Estimates, from a fitted model

Each compound, then its ML-estimated band gap [eV]
orthorhombic BiCo<sub>2</sub>LaO<sub>6</sub> (Pnma) 0.90
Cd<sub>0.4</sub>Ca<sub>0.6</sub>O 3.82
Bi<sub>2</sub>SI<sub>1.6</sub>Br<sub>0.4</sub>O<sub>11</sub> 3.72
Tb<sub>0.3</sub>HfHo<sub>1.7</sub>S<sub>5</sub> 1.58
Sr3PN (Pm-3m) 1.34
Cu<sub>0.88</sub>Ga<sub>0.815</sub>Ge<sub>0.17</sub>S<sub>1.8</sub>Se<sub>0.2</sub> 2.07
Li<sub>2</sub>GeWO<sub>6</sub> 4.00
CdAgBr<sub>3</sub> 3.10
CsNbSO<sub>6</sub> 3.67
Nd2.7Ga0.3Mg0.5SiSe7 2.02
Na2KSb0.3P0.7 1.29
Mg<sub>2</sub>Cu<sub>2</sub>W<sub>2</sub>O<sub>9</sub> 2.33
Na<sub>4</sub>V<sub>2</sub>S<sub>11</sub> 1.72
Sr2TlFeCu2O7 1.28
Na<sub>2</sub>VCo<sub>0.25</sub>Ni<sub>0.75</sub>O<sub>6</sub> 1.52
Ca<sub>0.98</sub>La<sub>0.02</sub>SnO<sub>3</sub> 4.65
Eu<sub>2</sub>FeMo<sub>2</sub>S<sub>6</sub>O 0.90
Zn<sub>0.99</sub>Ca<sub>0.01</sub>O 3.29
PIO 2.88
Ce0.99Pr0.01In3S6 1.07
In<sub>4</sub>SnSe<sub>7</sub> 1.76
Na3Ca6Be3In4As11 1.19
Ba<sub>3</sub>Ce<sub>2</sub>(PSe<sub>4</sub>)<sub>4</sub> 2.08
AgCl3Sr 4.55
Na<sub>6</sub>CdSe<sub>4</sub> 2.52
MnK2H4Se2O10 3.53
CdSiAg<sub>2</sub>Se<sub>4</sub> 2.01
Cd<sub>0.08</sub>In<sub>0.98</sub>Te<sub>0.02</sub>As<sub>0.92</sub> 0.51
Pt0.9215Zn0.0485S2 0.94
GeB2O3F2 5.73
Cd3Ni3Ge6BN13 2.39
Hg<sub>1.5</sub>Cd<sub>0.5</sub>Ga<sub>2</sub>Se<sub>5</sub> 1.64